Machine-learning estimates, not calculations

When I-42d CuGaSe2(110) on F-43m NdPdBi(110) is calculated with ML-r²SCAN+rVV10, the work of separation W_sep is 1 J m⁻².
When cubic CoGa(110) with a cubic Ir(110) overlayer is calculated with ML-r²SCAN+rVV10, the work of separation W_sep is 4.91 J m⁻².
We ran ML-r²SCAN+rVV10 on tetragonal MgGeP₂(110) with a cubic HfN(100) overlayer (remark: this method failed a lab check: work of separation) and found that its work of separation W_sep is 1.76 J m⁻².
We ran ML-r²SCAN+rVV10 on trigonal La₂O₂Se(0001) with a tetragonal ZrO₂(101) overlayer and found that its work of separation W_sep is 1.47 J m⁻².
We ran ML-r²SCAN+rVV10 on orthorhombic PtSi(100) with a cubic Cu(110) overlayer and found that its work of separation W_sep is 3.31 J m⁻².
When P213 CoSi(100) on Fm-3m Ca(100) is calculated with ML-r²SCAN+rVV10, the work of separation W_sep is 2.25 J m⁻².
When orthorhombic PbBi₂S₄(001) with a hexagonal MnSb(101̄0) overlayer is calculated with ML-r²SCAN+rVV10 (remark: this method failed a lab check: work of separation), the work of separation W_sep is 1.1 J m⁻².
When rhombohedral GaF₃(011̄2) with a hexagonal Zn(101̄0) overlayer is calculated with ML-r²SCAN+rVV10 (remark: this method failed a lab check: work of separation), the work of separation W_sep is 0.57 J m⁻².
When InSe(0001) [P6̄m2] with a cubic Ir(111) overlayer is calculated with ML-r²SCAN+rVV10 (remark: this method failed a lab check: work of separation), the work of separation W_sep is 0.98 J m⁻².
When cubic Mo₃Ge(111) with a tetragonal Ti₅Si₄(100) overlayer is calculated with ML-r²SCAN+rVV10, the work of separation W_sep is 4.52 J m⁻².
When cubic LaRu₂(110) with an orthorhombic SrSn(111) overlayer is calculated with ML-r²SCAN+rVV10, the work of separation W_sep is 1.98 J m⁻².
When I4/mmm WSi2(110) on P63/mmc Ru(0001) is calculated with ML-r²SCAN+rVV10, the work of separation W_sep is 5.46 J m⁻².
When tetragonal LaCuOSe(100) with a cubic Li₂S(110) overlayer is calculated with ML-r²SCAN+rVV10, the work of separation W_sep is 0.64 J m⁻².
When orthorhombic LiC(112) with a trigonal SrZn₂P₂(101̄1) overlayer is calculated with ML-r²SCAN+rVV10, the work of separation W_sep is 0.8 J m⁻².
When cubic TiN(100) with a cubic Cu(110) overlayer is calculated with ML-r²SCAN+rVV10, the work of separation W_sep is 1.74 J m⁻².
We ran ML-r²SCAN+rVV10 on tetragonal TaMoN(001) with a cubic TaC(100) overlayer and found that its work of separation W_sep is 3.49 J m⁻².
We ran ML-r²SCAN+rVV10 on Ga(010) on MoSi2(110) (molybdenum disilicide structure) (remark: this method has passed no lab check, and failed one on pairs that react) and found that its work of separation W_sep is 2.31 J m⁻².
When cubic YZn(100) with a tetragonal Nb₅Se₄(100) overlayer is calculated with ML-r²SCAN+rVV10, the work of separation W_sep is 1.78 J m⁻².
When monoclinic As₂Te₃(001) with a tetragonal Bi₂O₂Te(101) overlayer is calculated with ML-r²SCAN+rVV10, the work of separation W_sep is 0.32 J m⁻².
When hexagonal YGa₂(0001) with a cubic ZrRu(100) overlayer is calculated with ML-r²SCAN+rVV10, the work of separation W_sep is 3.81 J m⁻².
We ran ML-r²SCAN+rVV10 on cubic Yb(110) with a cubic NbC(100) overlayer and found that its work of separation W_sep is 1.65 J m⁻².
We ran ML-r²SCAN+rVV10 on R-3m Y2C(0001) on Pnma Ni2Ge(001) and found that its work of separation W_sep is 3.48 J m⁻².
We ran ML-r²SCAN+rVV10 on trigonal Ta₂N(101̄0) with an orthorhombic W₂C(010) overlayer and found that its work of separation W_sep is 6.89 J m⁻².
We ran ML-r²SCAN+rVV10 on orthorhombic NiSi(001) with a hexagonal V₂AlC(0001) overlayer and found that its work of separation W_sep is 4.42 J m⁻².
When tetragonal Ca₄As₂O(101) with a cubic TiW(111) [bcc (111)] overlayer is calculated with ML-r²SCAN+rVV10 (remark: this method failed a lab check: work of separation), the work of separation W_sep is 1.91 J m⁻².
When rhombohedral KLuS₂(101̄1) with a cubic Si(100) overlayer is calculated with ML-r²SCAN+rVV10, the work of separation W_sep is 1.04 J m⁻².
We ran ML-r²SCAN+rVV10 on hexagonal SrPd₅(101̄0) with a tetragonal Nb₃Si₂(100) overlayer and found that its work of separation W_sep is 4.51 J m⁻².
When orthorhombic ZrGe₂(010) with a cubic Th(100) overlayer is calculated with ML-r²SCAN+rVV10, the work of separation W_sep is 2.96 J m⁻².
We ran ML-r²SCAN+rVV10 on the interface between V(110) and LaPO₄(001) (remark: this method failed a lab check: a work of adhesion's change between two substrates) and found that its work of separation W_sep is 1.36 J m⁻².
When rhombohedral RbSmSe₂(0001) with a hexagonal Y₅Si₃(0001) overlayer is calculated with ML-r²SCAN+rVV10 (remark: this method failed a lab check: work of separation), the work of separation W_sep is 0.9 J m⁻².
We ran ML-r²SCAN+rVV10 on cubic BN(100) with a cubic V(110) overlayer (remark: this method failed a lab check: work of separation) and found that its work of separation W_sep is 5.09 J m⁻².
When R-3m Bi2Te3(0001) on Pnma K2SO4(100) is calculated with ML-r²SCAN+rVV10, the work of separation W_sep is 0.16 J m⁻².